Estimates, from a fitted model

# ML-estimated formation enthalpy [eV atom⁻¹]; ML-estimated thermal conductivity k [W/(cm K)]
HfAl1.78Zn1.22 intermetallic is -0.44 0.46
PrH3 is -0.60 0.046
CrBi intermetallic is 0.04 0.11
V5Sn3 is -0.18 0.057
LiHIF7 is -1.9 0.0071
Al0.2HfZn2.8 intermetallic is -0.31 0.23
Ba3Ni2 intermetallic is -0.05 0.009
ruthenium manganese oxide Ru0.12Mn0.88O2 is -1.8 0.10
orthorhombic barium cadmium hydride Ba6Cd7H26 (space group Immm) is -0.28 0.018
sodium thallium germanide NaTl0.94Ge0.06 is -0.17 0.10
Tl2Ba3Se6O18 is -1.6 0.010
InSn3 intermetallic is -0.06 0.36
CrCu4 intermetallic is 0.09 0.37
KDyS2O8 is -2.4 0.022
Y2Te4O11 is -2.0 0.016
orthorhombic BrSc3O4 (space group Cmcm) is -3.6 0.061
zirconium oxide Zr5O3 is -2.3 0.08
PrNO4 is -1.8 0.023
barium zirconium oxide BaZr2O5 is -3.7 0.031
ordered Sn0.75Ge0.25O2 is -2.0 0.35
palladium bromide PdBr4 is -0.26 0.017
rhodium bromide RhBr3 is -0.59 0.020
indium selenide In3Se4 is -0.61 0.037
Na2Cs3Sb3SO10 is -1.8 0.008